Estimates for ideal, clean interfaces

formula	method	ideal work of separation (W_sep) [J m⁻²]
Ho(101̄0) [P6₃/mmc] covered by TiSi₂(010) [Cmcm]	ML-predicted r²SCAN+rVV10	3.6
LaAsTe(001) [Pnma] covered by Ag₂BaS₂(0001) [P3̄m1]	ML-predicted r²SCAN+rVV10	1.2
Pm-3m YAg(110) on P6/mmm BaAg5(11-21)	ML-predicted r²SCAN+rVV10	1.8
P4mm BaTiO3(110) on P-42m AgIn5Se8(001)	ML-predicted r²SCAN+rVV10	0.4